{"formula": "ZnCr3(SeO4)6", "sg": "Cm", "xc": "ML-r2SCAN+U", "net magnetic moment [μB per atom]": 0.175}
{"formula": "hexagonal HfZn3", "sg": "P6_3/mmc, No. 194", "xc": "ML-r²SCAN", "net magnetic moment [μB per atom]": 0.000}
{"formula": "triclinic RbCo(SeO4)2", "sg": "P-1, No. 2", "xc": "ML-r2SCAN+U", "net magnetic moment [μB per atom]": 0.000}
{"formula": "orthorhombic RbCuThSe3", "sg": "Cmcm, No. 63", "xc": "ML-r2SCAN+rVV10", "net magnetic moment [μB per atom]": 0.000}